Machine-learning estimates, not calculations

{"formula": "V-ended V2AlC(0001)–Ru(0001) interface", "xc": "ML-estimated r2SCAN+rVV10", "remark": "this method has passed no lab check, and failed one on pairs that react", "work of separation [J/m²]": 6}
{"formula": "Cmc2_1 WP2(010)/R-3c AlF3(01-12) interface", "xc": "ML-estimated r2SCAN+rVV10", "remark": "this method failed a lab check: work of separation", "work of separation [J/m²]": 0.7}
{"formula": "P6_3/mmc Sc2O2S(0001)/P6_3/mmc InSe(0001) interface", "xc": "ML-estimated r2SCAN+rVV10", "work of separation [J/m²]": 0.2}
{"formula": "P6_3/mmc Tm(0001)/P-3m1 PtSe2(0001) interface", "xc": "ML-estimated r2SCAN+rVV10", "work of separation [J/m²]": 2.7}
{"formula": "CuAu(101) on PdCoO2(01−11) (delafossite structure)", "xc": "ML-estimated r2SCAN+rVV10", "remark": "this method has passed no lab check, and failed one on pairs that react", "work of separation [J/m²]": 1.8}
{"formula": "P6/mmm HfB2(10-11)/I-42d CuInSe2(101) interface", "xc": "ML-estimated r2SCAN+rVV10", "remark": "this method failed a lab check: work of separation", "work of separation [J/m²]": 1.6}
{"formula": "HfSi2(101)–Ca(111) interface", "xc": "ML-estimated r2SCAN+rVV10", "remark": "this method has passed no lab check, and failed one on pairs that react", "work of separation [J/m²]": 2}
{"formula": "Pm-3m TbHg(100)/P4/nmm SrHBr(001) interface", "xc": "ML-estimated r2SCAN+rVV10", "remark": "this method failed a lab check: work of separation", "work of separation [J/m²]": 0.6}
{"formula": "Fm-3m Cu(111)/P4/mmm TaRu(110) interface", "xc": "ML-estimated r2SCAN+rVV10", "work of separation [J/m²]": 4.1}
{"formula": "Fm-3m ScB12(111)/Fm-3m PbSe(111) interface", "xc": "ML-estimated r2SCAN+rVV10", "remark": "this method failed a lab check: work of separation", "work of separation [J/m²]": 0.8}
{"formula": "NbN(110)–Tl(0001) interface", "xc": "ML-estimated r2SCAN+rVV10", "remark": "this method has passed no lab check, and failed one on pairs that react", "work of separation [J/m²]": 1.7}
{"formula": "I-42d CuGaS2(101) on Pnma CaZrO3(001)", "xc": "ML-estimated r2SCAN+rVV10", "work of separation [J/m²]": 0.9}
{"formula": "Pm-3m NdCd(111) on P63/mmc Cd(0001)", "xc": "ML-estimated r2SCAN+rVV10", "work of separation [J/m²]": 1.6}
{"formula": "GaPO4(01−12)–Pd(111) interface", "xc": "ML-estimated r2SCAN+rVV10", "remark": "this method failed a lab check: a work of adhesion's change between two substrates", "work of separation [J/m²]": 1}
{"formula": "I4/mmm TiGa3(101)/Fm-3m Rb2PbCl6(111) interface", "xc": "ML-estimated r2SCAN+rVV10", "remark": "this method failed a lab check: work of separation", "work of separation [J/m²]": 2}
{"formula": "Ni(001) on Pd2Si(0001) (Fe2P structure)", "xc": "ML-estimated r2SCAN+rVV10", "remark": "this method has passed no lab check, and failed one on pairs that react", "work of separation [J/m²]": 3.5}
{"formula": "I4/mcm CuAl2(211)/I4/mcm Ta2B(101) interface", "xc": "ML-estimated r2SCAN+rVV10", "work of separation [J/m²]": 4.2}
{"formula": "Cmcm ZrSi(111)/P6_422 TaSi2(0001) interface", "xc": "ML-estimated r2SCAN+rVV10", "work of separation [J/m²]": 3.3}
{"formula": "Pm-3n Mo3Si(100)/Im-3m V(100) interface", "xc": "ML-estimated r2SCAN+rVV10", "work of separation [J/m²]": 5.1}
{"formula": "Cmcm VB(001)/Pm-3m BaZrO3(110) interface", "xc": "ML-estimated r2SCAN+rVV10", "remark": "this method failed a lab check: work of separation", "work of separation [J/m²]": 1.8}
{"formula": "Pnnm InS(101) on Fddd Ag2SeO4(001)", "xc": "ML-estimated r2SCAN+rVV10", "work of separation [J/m²]": 1}
{"formula": "Fm-3m HfO2(111) on R-3 CrGeTe3(0001)", "xc": "ML-estimated r2SCAN+rVV10", "work of separation [J/m²]": 0.3}
{"formula": "P-6m2 MoP(10-10)/C2/m Ni3Sn4(100) interface", "xc": "ML-estimated r2SCAN+rVV10", "work of separation [J/m²]": 2.6}
{"formula": "Fm-3m InTe(100)/C2/m Ni3Sn4(001) interface", "xc": "ML-estimated r2SCAN+rVV10", "work of separation [J/m²]": 1}